{"formula": "BaSrSiO4", "sg": "P63", "xc": "ML-r2SCAN", "remark": "without LO-TO splitting", "maximum zone-center phonon frequency (no LO-TO splitting) [cm-1]": 961}
{"formula": "K5Zn2InSi2Te9", "sg": "Pm", "xc": "ML-r2SCAN+rVV10", "remark": "without LO-TO splitting", "maximum zone-center phonon frequency (no LO-TO splitting) [cm-1]": 403}
{"formula": "LaMgMnSbO2", "sg": "Cc, monoclinic", "xc": "ML-r2SCAN", "remark": "without LO-TO splitting", "maximum zone-center phonon frequency (no LO-TO splitting) [cm-1]": 520}
{"formula": "BiIn3S4", "sg": "Cc, monoclinic", "xc": "ML-r2SCAN+rVV10", "remark": "without LO-TO splitting", "maximum zone-center phonon frequency (no LO-TO splitting) [cm-1]": 310}
{"formula": "Sr2Al2TiO7", "sg": "P-42_1m, tetragonal", "xc": "ML-r2SCAN", "remark": "without LO-TO splitting", "maximum zone-center phonon frequency (no LO-TO splitting) [cm-1]": 923}
{"formula": "Zr10Bi6Te4Ru9Rh6", "sg": "R3m", "xc": "ML-r2SCAN+rVV10", "remark": "without LO-TO splitting", "maximum zone-center phonon frequency (no LO-TO splitting) [cm-1]": 243}
{"formula": "KLaSi(CN2)4", "sg": "P21212", "xc": "ML-r2SCAN", "remark": "without LO-TO splitting", "maximum zone-center phonon frequency (no LO-TO splitting) [cm-1]": 2350}
{"formula": "La2Sn3Te6", "sg": "C2/m, monoclinic", "xc": "ML-r2SCAN+rVV10", "remark": "without LO-TO splitting", "maximum zone-center phonon frequency (no LO-TO splitting) [cm-1]": 141}
{"formula": "Cr4Fe3Mo2O12", "sg": "Ima2, orthorhombic", "xc": "ML-r2SCAN", "remark": "without LO-TO splitting", "maximum zone-center phonon frequency (no LO-TO splitting) [cm-1]": 694}
{"formula": "GdCu4Ag", "sg": "F-43m", "xc": "ML-r2SCAN", "remark": "without LO-TO splitting", "maximum zone-center phonon frequency (no LO-TO splitting) [cm-1]": 263}
{"formula": "SrCo2Ge2", "sg": "I4/mmm, tetragonal", "xc": "ML-r2SCAN", "remark": "without LO-TO splitting", "maximum zone-center phonon frequency (no LO-TO splitting) [cm-1]": 271}
{"formula": "Ca27Mn4SnO32", "sg": "Cmmm", "xc": "ML-r2SCAN+U", "remark": "without LO-TO splitting", "maximum zone-center phonon frequency (no LO-TO splitting) [cm-1]": 539}
{"formula": "FeSbCrO6", "sg": "P4_2nm, tetragonal", "xc": "ML-r2SCAN+U", "remark": "without LO-TO splitting", "maximum zone-center phonon frequency (no LO-TO splitting) [cm-1]": 774}
{"formula": "RuTe2F", "sg": "C2/m, monoclinic", "xc": "ML-r2SCAN+rVV10", "remark": "without LO-TO splitting", "maximum zone-center phonon frequency (no LO-TO splitting) [cm-1]": 388}
{"formula": "ordered SrAl2Si0.75Ge0.25O6", "sg": "P-3m1, trigonal", "xc": "ML-r2SCAN", "remark": "without LO-TO splitting", "maximum zone-center phonon frequency (no LO-TO splitting) [cm-1]": 1085}
{"formula": "ordered Sr2Hf0.5Zr0.5CoO6", "sg": "Cmm2, orthorhombic", "xc": "ML-r2SCAN+U", "remark": "without LO-TO splitting", "maximum zone-center phonon frequency (no LO-TO splitting) [cm-1]": 789}
{"formula": "PbNdO(BO3)", "sg": "Pnma, orthorhombic", "xc": "ML-r2SCAN+U", "remark": "without LO-TO splitting", "maximum zone-center phonon frequency (no LO-TO splitting) [cm-1]": 1323}
{"formula": "La2O3", "sg": "I-43d", "xc": "ML-r2SCAN", "remark": "without LO-TO splitting", "maximum zone-center phonon frequency (no LO-TO splitting) [cm-1]": 459}
{"formula": "CaYSi4N7", "sg": "P6_3mc, hexagonal", "xc": "ML-r2SCAN", "remark": "without LO-TO splitting", "maximum zone-center phonon frequency (no LO-TO splitting) [cm-1]": 1077}
{"formula": "CaV3O7", "sg": "Pmmn, orthorhombic", "xc": "ML-PBEsol+U", "remark": "without LO-TO splitting", "maximum zone-center phonon frequency (no LO-TO splitting) [cm-1]": 1025}
{"formula": "Ac2HfSN2O", "sg": "C2/m, monoclinic", "xc": "ML-r2SCAN", "remark": "without LO-TO splitting", "maximum zone-center phonon frequency (no LO-TO splitting) [cm-1]": 684}
{"formula": "AlSnTaO6", "sg": "P42nm", "xc": "ML-r2SCANh", "remark": "without LO-TO splitting", "maximum zone-center phonon frequency (no LO-TO splitting) [cm-1]": 857}
{"formula": "BiZnAsSe3", "sg": "Cmcm, orthorhombic", "xc": "ML-r2SCAN+rVV10", "remark": "without LO-TO splitting", "maximum zone-center phonon frequency (no LO-TO splitting) [cm-1]": 235}
{"formula": "K3Ba2NpO6", "sg": "C2/m, monoclinic", "xc": "ML-r2SCAN", "remark": "without LO-TO splitting", "maximum zone-center phonon frequency (no LO-TO splitting) [cm-1]": 525}
{"formula": "ZrHPO3", "sg": "Cc, monoclinic", "xc": "ML-r2SCAN+rVV10", "remark": "without LO-TO splitting", "maximum zone-center phonon frequency (no LO-TO splitting) [cm-1]": 2326}
{"formula": "HfAs2O7", "sg": "Pnna, orthorhombic", "xc": "ML-r2SCAN", "remark": "without LO-TO splitting", "maximum zone-center phonon frequency (no LO-TO splitting) [cm-1]": 1040}
{"formula": "Cu2GeSeS2", "sg": "Cmc21", "xc": "ML-r2SCAN", "remark": "without LO-TO splitting", "maximum zone-center phonon frequency (no LO-TO splitting) [cm-1]": 369}
{"formula": "CrV2O6", "sg": "C2/c, monoclinic", "xc": "ML-r2SCAN+U", "remark": "without LO-TO splitting", "maximum zone-center phonon frequency (no LO-TO splitting) [cm-1]": 962}
{"formula": "Co2O3Y", "sg": "Amm2, orthorhombic", "xc": "ML-r2SCAN+U", "remark": "without LO-TO splitting", "maximum zone-center phonon frequency (no LO-TO splitting) [cm-1]": 616}
{"formula": "AlAsS4", "sg": "P222, orthorhombic", "xc": "ML-r2SCAN+rVV10", "remark": "without LO-TO splitting", "maximum zone-center phonon frequency (no LO-TO splitting) [cm-1]": 504}
{"formula": "W2O2(HfN2)", "sg": "P-3m1, trigonal", "xc": "ML-r2SCAN", "remark": "without LO-TO splitting", "maximum zone-center phonon frequency (no LO-TO splitting) [cm-1]": 737}
{"formula": "Sc3Pt", "sg": "Pm-3n", "xc": "ML-r2SCAN", "remark": "without LO-TO splitting", "maximum zone-center phonon frequency (no LO-TO splitting) [cm-1]": 252}